crystal & symmetry & theory & largest longitudinal e [C/m²] \\
\hline
Ga2O6Ti & #8 & ML-r2SCAN+U and HSE06 & 1.54 \\
BeO4SiSr & #8 & ML-DFT-r2SCAN & 0.73 \\
AgAl3As2Se2 & #115 & ML-r2SCAN+rVV10 and r2SCAN & 0.08 \\
Mn2FeTaO6 & R3m & ML-DFT-r2SCAN & 2.23 \\
CuEr3S7Sn & #173 & ML-DFT-r2SCAN & 0.80 \\
O9Sn4Sr & #150 & ML-DFT-r2SCAN & 0.07 \\
Rb2S2 (rubidium disulfide) & #189 & ML-r2SCAN+rVV10 and r2SCAN & 0.06 \\
Al7O12Y & #24 & ML-r2SCAN and HSE06 & 0.40 \\
MgSb2Sn & #33 & ML-DFT-r2SCAN & 0.09 \\
Cr4O24P4U3Zn2 & #7 & ML-r2SCAN+U and HSE06 & 0.34 \\
AlLiSeTe & #24 & ML-r2SCAN+rVV10 and r2SCAN & 0.14 \\
CoCuAl2S4 & P1 & ML-DFT-r2SCAN & 0.23 \\
Ba4Ca4PoTe7 & #34 & ML-DFT-r2SCAN & 0.05 \\
CuLa3S7Sn & #173 & ML-DFT-r2SCAN & 1.42 \\
CoLaO6SrTe & #81 & ML-r2SCAN+U and HSE06 & 0.44 \\
Ca6Hg5O15 & #4 & ML-r2SCAN+U and HSE06 & 0.15 \\